Estimates, from a fitted model

For each compound: ML-estimated fundamental gap [eV]; ML-estimated Young modulus [gigapascals]; ML-estimated bulk modulus [GPa]; ML-estimated static dielectric constant; ML-estimated linear thermal expansion coefficient [10⁻⁶/K]
Ba3BiH3Se3 = 1.0, 40.9, 29.8, 14, 17
CsGaMg2S4 (space group I-42m, no. 121) = 4.0, 46.5, 40.2, 7.9, 13
Ag2Te2Zn = 1.0, 38.6, 46.1, 16, 17
Mg0.422Ga0.413S0.95Se0.05 = 3.4, 66, 52, 10, 11
Cl6K3La = 6.4, 20.8, 17.4, 6.3, 31
CsCdSbS3 = 2.5, 28.2, 19.8, 13, 20
Yb0.8Tm0.2HCl = 1.5, 74, 45.5, 11, 20
Na2O8PdS2 (space group P-1, no. 2) = 2.4, 38.5, 29.3, 5.7, 22
K6S11Zr4 = 2.3, 57, 37.4, 24, 19
MgNd2Se3.4S0.6 (space group Fd-3m) = 2.3, 62, 60, 14, 10
La4Zr3WS6O9 = 2.3, 118, 105, 24, 8
C12I0.15Cl9.85O = 2.2, 10.9, 10.2, 3.7, 32
O7SeWZn2 = 4.4, 62, 48.5, 9, 13
Zn0.3944Hg0.5916Te0.755Sb0.259 = 0.80, 42.1, 35.6, 23, 15
Rh0.46B1.54O3 = 3.2, 318, 197, 7.1, 5.6
AgGa0.95In0.05Te2 = 1.3, 47.1, 40.7, 11, 8
strontium zirconium selenide (SrZrSe3) = 1.2, 71, 61, 42, 14
Y1.6Bi0.4NiMnO6 = 1.6, 195, 174, 19, 10
Cd0.8Mg0.2Se = 2.2, 41.6, 52, 9, 4.0
In0.46Sb1.54Se2.96S0.04 = 1.1, 37.1, 34.1, 90, 17
Zn(BrO3)2 = 4.9, 37.6, 20.8, 7.1, 35
Ba2As0.96Bi1.04Se5 = 1.2, 49.8, 37.4, 37, 16
Sm3Ga0.99Al0.01CuS7 = 2.4, 89, 72, 15, 11
NiO6OsSr2 (space group P21/c, no. 14) = 0.58, 128, 161, 15, 10